| Compound | Method | Remark | Ideal work of separation [J/m2] |
|---|---|---|---|
| hexagonal La(0001)/monoclinic V₂O₅(001) stack | ML-r²SCAN+rVV10 | this method failed a lab check | 5.20 |